1. amorphous Au39Hf33Si15Ca13 oxynitride with 9% N: ML-r2SCAN with HSE06's shift (remark: a learned potential made the glass; this method failed a lab check) predicted Tauc-plot optical bandgap 3.5 eV